Machine-learning estimates, not calculations

Task: estimate the ML-predicted r2SCAN+rVV10 result for the NbIr3(111) (Pm-3m)/TiAl(110) (P4/mmm) interface.
Answer: work of separation 4.67 J/m²

Q: What does ML-predicted r2SCAN+rVV10 give for the HfB12(110) (Fm-3m)/GaSb(110) (F-43m) interface (remark: this method failed a lab check: work of separation)?
A: The work of separation is 1.91 J/m².

Q: What does ML-predicted r2SCAN+rVV10 give for the Hf3Si2(110) (P4/mbm)/InAs(110) (F-43m) interface (remark: this method failed a lab check: work of separation)?
A: The work of separation is 2.62 J/m².

Q: What does ML-predicted r2SCAN+rVV10 give for the Pd3Sn(111) (Pm-3m)/MgTi2O5(001) (Cmcm) interface (remark: this method failed a lab check: work of separation)?
A: The work of separation is 0.86 J/m².

Task: estimate the ML-predicted r2SCAN+rVV10 result for the Zr2Se(100) (Pnnm)/GdAlO3(100) (Pnma) interface (remark: this method failed a lab check: work of separation).
Answer: work of separation 1.28 J/m²

Q: What does ML-predicted r2SCAN+rVV10 give for the Ge2ON2(110) (Cmc2_1)/K3P(0001) (P6_3/mmc) interface?
A: The work of separation is 1.69 J/m².

Task: estimate the ML-predicted r2SCAN+rVV10 result for the LiI(110) (Fm-3m)/SrCl2(110) (Fm-3m) interface.
Answer: work of separation 0.35 J/m²

Q: What does ML-predicted r2SCAN+rVV10 give for the TmTl(110) (Pm-3m)/Sr3SnO(110) (Pm-3m) interface?
A: The work of separation is 1.15 J/m².